Estimates for ideal, clean interfaces

Nb4O5(100) (P42/nmc) on CdS(110) (F-43m)
functional: estimated r2SCAN+rVV10
remark: this method failed a lab check: work of separation
W_sep: 1.87 J/m²